compound & space group & case & theory & result \\
\hline
YFeAg4 & Cmmm & - & ML-DFT (r2SCAN) & cohesive energy 3.38 eV/atom \\
RhBiBa₂O₆ & No. 12 & - & ML-DFT (r2SCAN) & mean sound speed 2.62 km/s \\
BiTlSr & No. 156 & - & ML-r²SCAN+rVV10 shifted to the HSE06 gap & refractive index at long wavelengths 4.74 \\
GaNaSe₂ & No. 140 & V_Na⁰ defect & ML-DFT (r2SCAN) & change of the net moment by a vacancy 0.009 μB \\
In₂Rh₃Ca & No. 191 & - & ML-DFT (r2SCAN) & longitudinal sound speed 4.84 km/s \\
Bi₄La₄Te₃Se₃S₈ & No. 2 & - & ML-r²SCAN shifted to the HSE06 gap+SOC & efficiency of an ideal solar cell 0.5 μm thick by direct absorption 20.9 % \\
Sn₃Bi₂O₆ & No. 166 & - & ML-r²SCAN+rVV10 shifted to the HSE06 gap & onset of direct absorption at 10 per μm 2.40 eV \\
ordered Ba₀.₈Ca₀.₂Te & No. 139 & - & ML-r²SCAN+rVV10 & longitudinal sound speed 3.47 km/s \\
MnNiGe & I41md & - & ML-DFT (r2SCAN) & lowest plasma frequency 3.30 eV \\
Zn₄AgBa₅ & No. 123 & - & ML-DFT (r2SCAN) & volume 33.8 Å³ per atom \\
NiCu₃Ga₂Zn₂ & No. 71 & - & ML-r²SCAN+rVV10 & daylight through a 10 nm film 24.1 % \\
GaPO₃S & No. 1 & - & ML-DFT (r2SCAN) & r2SCAN gap without the coupling 4.37 eV \\